Surrogate-model predictions

Q: What does ML-estimated r2SCAN+rVV10 give for PtSi(100) [Pnma]/LaZn(100) [Pm-3m]?
A: The work of separation is 3.42 J/m².

Q: What does ML-estimated r2SCAN+rVV10 give for Cmcm HfTe5(010) on P6/mmm LaZn5(10-10)?
A: The work of separation is 1.29 J/m².

Q: What does ML-estimated r2SCAN+rVV10 give for MoO2(100) [P4_2/mnm]/Ba3P2O8(0001) [R-3m] (remark: this method failed a lab check: work of separation)?
A: The work of separation is 0.53 J/m².

Task: estimate the ML-estimated r2SCAN+rVV10 result for Pm-3m AuZn(110) on F-43m TmNiSb(110) (remark: this method failed a lab check: work of separation).
Answer: work of separation 2.17 J/m²